Crystal  Space group  Theory  Remark  Result
a-(Nb₂O₅)₀.₅₇(La₂O₃)₀.₄₃  -  ML-DFT-r2SCAN  a learned potential made the glass  static relative permittivity εr 22.6
Ba₂PrSbO₆  R3̄  ML-DFT-r2SCAN  -  high-frequency dielectric constant ε∞ 4.00